# Values estimated by a neural network for known or invented materials (not calculations)

LaHf2Ga12Ni3Ir17 (space group P4/mmm), Va_Ir[0] center, Ir-rich regime | ML-r2SCAN | formation energy: 0.1 eV
WZnIrAl (space group F-43m), Va_Ir[0] center, Ir-rich regime | ML-r2SCAN | formation energy: 3.0 eV
RbInH4 (space group Pnma), Va_In[0] center, In-rich regime | ML-r2SCAN | formation energy: 1.5 eV
MgNiPd (space group F-43m), neutral Pd vacancy, Pd-rich | ML-r2SCAN | formation energy: 1.3 eV
Li3MnTeO6 (space group C2), Va_O[0] center, O-rich regime | ML-r²SCAN+U | formation energy: 2.8 eV
SrNbO3 (space group Pm-3m), Va_O[0] center, O-rich regime | ML-r2SCAN | formation energy: 6.5 eV
Cu3Rh (space group Pm-3m), Va_Cu[0] center, Cu-rich regime | ML-r2SCAN | formation energy: 1.3 eV
ZrC2B2 (space group Immm), Va_B[0] center, B-rich regime | ML-r2SCAN | formation energy: 1.9 eV
SrAg5Sb3 (space group Cmcm), Va_Sb[0] center, Sb-rich regime | ML-r2SCAN | formation energy: 0.8 eV
Ac2O2(O2) (space group C2/m), Va_O[0] center, O-rich regime | ML-r2SCAN | formation energy: 1.5 eV
MgBe3Zn6Cd2Hg4O16 (space group Aea2), Va_Cd[0] center, Cd-rich regime | ML-r2SCAN | formation energy: 5.1 eV
NiBe3Sc4(BO3)8 (space group P1), Va_O[0] center, O-rich regime | ML-r2SCAN | formation energy: 0.8 eV
CsKAg4Te2Se (space group C2/m), Va_Te[0] center, Te-rich regime | ML-r²SCAN+rVV10 | formation energy: 2.0 eV
Mg2Cd14TeS15 (space group P4_2/mnm), Va_Mg[0] center, Mg-rich regime | ML-r2SCAN | formation energy: 5.3 eV
Sc5Ru (space group Cmmm), Va_Sc[0] center, Sc-rich regime | ML-r2SCAN | formation energy: 1.5 eV
BaGe3 (space group P6_3/mmc), Va_Ge[0] center, Ge-rich regime | ML-r2SCAN | formation energy: 0.3 eV
AgAlTeSe (space group Cc), Va_Ag[0] center, Ag-rich regime | ML-r²SCAN+rVV10 | formation energy: 0.6 eV
Y2Ni2Ag (space group Cmmm), Va_Ni[0] center, Ni-rich regime | ML-r2SCAN | formation energy: 0.9 eV
NiCr2Se4 (space group C2/m), Va_Cr[0] center, Cr-rich regime | ML-r2SCAN | formation energy: 3.0 eV
HfZrZn2 (space group P4/mmm), Va_Zn[0] center, Zn-rich regime | ML-r2SCAN | formation energy: 2.0 eV
BiInO3 (space group Pnma), neutral O vacancy, O-rich | ML-r2SCAN | formation energy: 4.0 eV
AcGeBO5 (space group P3_121), Va_B[0] center, B-rich regime | ML-r2SCAN | formation energy: 9.8 eV
Zr6Ni7Al16 (space group Fm-3m), neutral Ni vacancy, Ni-rich | ML-r2SCAN | formation energy: 2.3 eV
Na2MgSiO4 (space group Pc), neutral O vacancy, O-rich | ML-r2SCAN | formation energy: 6.2 eV